crystal; symmetry; system; functional; remark; result
Ca3Ag2In; Cmmm; -; ML-r2SCAN; -; shear modulus 19.6 GPa
BaAlO2(O2); P-1; (1-21)-oriented surface; ML-r2SCAN; -; surface energy 0.57 J/m²
interface of InGaP (31.25% In) with MgS (substrate: GaAs(001)); -; -; ML-HSE06 + SOC; this method failed a lab check; hole barrier from the first layer into the second 2.14 eV
calcium pyroborate (Ca2B2O5); P21/c; -; ML-r2SCAN; -; hole mass 5.2 m_e